## trigonal Mg5USb3RuRh4 (space group P-3m1)
ML-r2SCAN results
opaque-surface solar absorptance α_sol: 48.2 %

## monoclinic Ba-Ni-Sn compound BaNi2Sn2 (space group C2/m)
ML-r2SCAN results
opaque-surface solar absorptance α_sol: 47.1 %

## cubic Sc-Pd-Au compound ScPdAu4 (space group F-43m)
ML-r2SCAN results
opaque-surface solar absorptance α_sol: 38.8 %

## monoclinic Mg3Ga2Cl2 (magnesium gallium chloride) (space group C2/m)
ML-r2SCAN results
opaque-surface solar absorptance α_sol: 56.3 %

## tetragonal La2Pt6SiP (space group I-4)
ML-r2SCAN results
opaque-surface solar absorptance α_sol: 44.9 %

## LaCa2AsN (space group Imm2)
ML-r2SCAN results
opaque-surface solar absorptance α_sol: 70.3 %

## orthorhombic La2Zn3Si4 (lanthanum zinc silicide) (space group Cmce)
ML-r2SCAN results
opaque-surface solar absorptance α_sol: 39.2 %

## tetragonal V-Mn-Rh compound VMnRh2 (space group P4/mmm)
ML-r2SCAN results
opaque-surface solar absorptance α_sol: 36.2 %